Cr2FeGe2Mn3 (C2/c), Cr and Fe on each other's sites, charge: 0 | ML-r2SCAN | energy to exchange two nearby atoms -0.02 eV